Neural-network predictions (not first-principles results)

GeSe(100) with a NiAs(10-10) overlayer by ML-r²SCAN+rVV10 with HSE06 band edges (remark: this method failed a lab check) → p-SBH 0.3 eV
Na3OCl(100) with an Y4C5(010) overlayer by ML-r²SCAN+rVV10 with HSE06 band edges (remark: this method failed a lab check) → p-SBH 3.6 eV
SrMg2N2(10-11) with a CrSb(10-10) overlayer by ML-r²SCAN+rVV10 with HSE06 band edges (remark: this method failed a lab check) → p-SBH 0.9 eV
P4/mbm Hf3Ge2(110) on F-43m GaAs(100) by ML-r²SCAN+rVV10 with HSE06 band edges (remark: this method failed a lab check) → p-SBH 0.4 eV
GaAs(110) with a Ru(0001) overlayer by ML-r²SCAN+rVV10 with HSE06 band edges (remark: this method failed a lab check) → p-SBH 0.9 eV
ZnSnSb2(110) with a FeNi3(100) overlayer by ML-r²SCAN+rVV10 with HSE06 band edges (remark: this method failed a lab check) → p-SBH 0.1 eV
LaP(100) with a Ti5Si3(10-10) overlayer by ML-r²SCAN+rVV10 with HSE06 band edges (remark: this method failed a lab check) → p-SBH 0.6 eV
Y2GeO5(20-1) with a hexagonal NbN(10-10) overlayer, coincidence cell 3 by ML-r²SCAN+rVV10 with HSE06 band edges (remark: this method failed a lab check) → p-SBH 3.3 eV
Fm-3m Au(111) on P21/c NdCuS2(001) by ML-r²SCAN+rVV10 with HSE06 band edges (remark: this method failed a lab check; 4f levels left out) → p-SBH 1.1 eV
monoclinic BiVO4(010) with a Mo5Ge3(110) overlayer by ML-r²SCAN+rVV10 with HSE06 band edges (remark: this method failed a lab check) → p-SBH 2.8 eV
Fm-3m Pt(110) on I-42d AgInS2(110) by ML-r²SCAN+rVV10 with HSE06 band edges (remark: this method failed a lab check) → p-SBH 1.2 eV
CaWO4(101) with a Cu(111) overlayer by ML-r²SCAN+rVV10 with HSE06 band edges (remark: this method failed a lab check) → p-SBH 3.5 eV
Fm-3m YH2(110) on Fm-3m CdF2(111) by ML-r²SCAN+rVV10 with HSE06 band edges (remark: this method failed a lab check) → p-SBH 5.2 eV
AlPO4(0001) with a NbAu2(10-10) overlayer by ML-r²SCAN+rVV10 with HSE06 band edges (remark: this method failed a lab check) → p-SBH 5.0 eV
Cmmm Ta5B6(010) on Pmn21 Cu2MgSiS4(010) by ML-r²SCAN+rVV10 with HSE06 band edges (remark: this method failed a lab check) → p-SBH 1.4 eV
hexagonal CdS(11-20) with a Mo2C(101) overlayer by ML-r²SCAN+rVV10 with HSE06 band edges (remark: this method failed a lab check) → p-SBH 2.1 eV
SrTa4O11(11-20) with a PdTe(10-10) overlayer by ML-r²SCAN+rVV10 with HSE06 band edges (remark: this method failed a lab check) → p-SBH 2.8 eV
GeSb2Te4(0001) with an AuSn(0001) overlayer by ML-r²SCAN+rVV10 with HSE06 band edges (remark: this method failed a lab check) → p-SBH 0.2 eV
Rb2CaH4(001) with an Au(111) overlayer by ML-r²SCAN+rVV10 with HSE06 band edges (remark: this method failed a lab check) → p-SBH 2.7 eV
P6422 TaSi2(10-10) on Pm-3m KMgF3(100) by ML-r²SCAN+rVV10 with HSE06 band edges (remark: this method failed a lab check) → p-SBH 6.9 eV
BaBiO3(010) with a Ti5Si4(001) overlayer by ML-r²SCAN+rVV10 with HSE06 band edges (remark: this method failed a lab check) → p-SBH 0.9 eV
I4/mcm V5Si3(100) on Fm-3m SnTe(100), fit 3 by ML-r²SCAN+rVV10 with HSE06 band edges (remark: this method failed a lab check) → p-SBH -0.1 eV
P4/mmm PdHg(110) on P-3m1 HfS2(0001) by ML-r²SCAN+rVV10 with HSE06 band edges (remark: this method failed a lab check) → p-SBH 1.6 eV
Ccce AuSn4(010) on R-3m BaNiF6(11-20) by ML-r²SCAN+rVV10 with HSE06 band edges (remark: this method failed a lab check) → p-SBH 3.5 eV
AgSbF6(100) with a Li(110) overlayer by ML-r²SCAN+rVV10 with HSE06 band edges (remark: this method failed a lab check) → p-SBH 3.6 eV
AlN(11-20) with a ZrTe(10-11) overlayer, coincidence cell 2 by ML-r²SCAN+rVV10 with HSE06 band edges (remark: this method failed a lab check) → p-SBH 3.5 eV
In2Ge2O7(010) with a Hf3Si2(100) overlayer by ML-r²SCAN+rVV10 with HSE06 band edges (remark: this method failed a lab check) → p-SBH 3.9 eV
ZrGeTe4(010) with a NbIr3(110) overlayer by ML-r²SCAN+rVV10 with HSE06 band edges (remark: this method failed a lab check) → p-SBH 0.4 eV
HfO2(010) [Pbca] with a Cu15Si4(100) overlayer by ML-r²SCAN+rVV10 with HSE06 band edges (remark: this method failed a lab check) → p-SBH 4.4 eV
TlBiS2(10-14) with a Ti5Si3(10-10) overlayer by ML-r²SCAN+rVV10 with HSE06 band edges (remark: this method failed a lab check) → p-SBH 0.6 eV
MgF2(110) with a ZrTe2(0001) overlayer, coincidence cell 2 by ML-r²SCAN+rVV10 with HSE06 band edges (remark: this method failed a lab check) → p-SBH 6.4 eV
P42/mnm IrO2(110) on Pm-3m SrZrO3(100) by ML-r²SCAN+rVV10 with HSE06 band edges (remark: this method failed a lab check) → p-SBH 1.9 eV